Estimated by a model fitted to DFT

| crystal | theory | remark | W_sep [J/m2] |
|---|---|---|---|
| Fm-3m Co2MnGa(100) on Pm-3m RbAu(100) | ML-r2SCAN+rVV10 | this method failed a lab check: work of separation | 1.69 |
| LiNbO3 (11−20) with a Ru (0001) overlayer | ML-r2SCAN+rVV10 | this method failed a lab check: a work of adhesion's change between two substrates | 1.52 |
| cubic Nb (100)/orthorhombic BeAl2O4 (100) | ML-r2SCAN+rVV10 | this method failed a lab check: work of separation | 2.24 |
| R-3m PdCoO2(01-12) on Fd-3m PrMg2(110) | ML-r2SCAN+rVV10 | - | 3.24 |
| cubic TiRe (100)/tetragonal LaOBr (001) | ML-r2SCAN+rVV10 | this method failed a lab check: work of separation | 0.55 |
| cubic Cu (100)/TiSi2 (010) (Cmcm) | ML-r2SCAN+rVV10 | - | 4.1 |
| hexagonal Nb2GaC (0001)/hexagonal Pd2Si (0001) | ML-r2SCAN+rVV10 | - | 4.32 |
| hexagonal Zr (0001)/rhombohedral PtCoO2 (01-12) | ML-r2SCAN+rVV10 | - | 4.51 |